Surrogate-model predictions

- 2H-MoS2 (P63/mmc), interstitial Li next to interstitial vanadium (V, which isn't a vacancy): ML-estimated HSE06 E_b for n-type limit, E_F = E_c (> 0 is attractive) 0.33 eV